Throughout this document, values are a machine-learned model's estimates of what the named functional would produce, not calculations or measurements. Some random noise has been added.

This section concerns Ag substituting for Hf in the first coordination shell of one Co atom in place of a host Hf atom in monoclinic HfO2, whose neutral-pair binding energy in ML-predicted HSE06 is 0.10 eV.
For the best-site segregation energy (interface minus semiconductor interior) of S at an interstitial site at the SiGe(001) face beneath a layer of amorphous Y2O3 (remark: an idealized interface; a learned potential made the glass), ML-predicted r2SCAN yields about -2.8 eV.
ML-predicted r2SCAN predicts the segregation energy (best interface site versus semiconductor bulk, negative values favour pile-up) for the NiB/Si(001) heterointerface hosting an extra Fe atom between lattice sites (remark: an idealized interface) to be about -2.10 eV.
The table lists the ML-predicted HSE06 pair binding energy for a pair of adjacent defects in SiGe, ordered as zinc blende (the real alloy is random) comprising interstitial Sc and an extra Mn atom between lattice sites (remark: all defects neutral) as 1.00 eV.
Our ML-predicted HSE06 estimate of the binding energy (neutral pair relative to its separate neutral parts, positive if bound) for the 1NN complex of a single Cd atom replacing Ge with Cr substituting for Ge in SiGe is 0.49 eV.
At the ML-predicted HSE06 level, the cluster binding energy (isolated neutral vacancy and dopants minus the neutral cluster) for a complex of one vacancy and one In and three C on adjoining lattice sites in Si (Fd-3m) is about 2.9 eV.
ML-predicted HSE06 puts the neutral-pair binding energy for SiGe containing the P-on-Si substitution and a single H interstitial as nearest neighbours at about 0.89 eV.
